Surrogate-model predictions for possibly hypothetical materials:

crystal	symmetry	method	refractive index at 589 nm (across c)
ZnCdSe2	I-42d	ML-r2SCAN shifted to the HSE06 gap	2.71